Estimates, from a fitted model

Each compound, then its ML-estimated work function φ [eV]
CrMo3Se8: 5.07
CsCdC3Se3N3: 4.73
MnZrSe0.03S2.97: 4.90
triclinic KBi2Cl7 (P-1, #2): 4.94
KFeN: 2.53
rhombohedral PbBi1.5Sb0.5Te4 (R-3m, #166): 5.11
Yb4ZnO7: 4.19
Ag3BiS3: 5.08